Within ML-HSE06 + spin-orbit coupling, the junction between InGaAs (In fraction 0.9375) and AlAsSb (Sb fraction 0.9375), pseudomorphic on GaSb(001) (remark: this method failed a lab check) is found to have a CBO (AlAs0.0625Sb0.9375 − In0.9375Ga0.0625As) of 1.40 eV. the junction between Sr0.5Ca0.5HfO3 and SrHf0.25Sn0.75O3, pseudomorphic on La0.5Y0.5Al0.25Lu0.75O3(001) was studied in an ML model of a dielectric-dependent hybrid + spin-orbit coupling (remark: this method failed a lab check), where its VBO (Sr0.5Ca0.5HfO3 − SrHf0.25Sn0.75O3) equals 0.18 eV.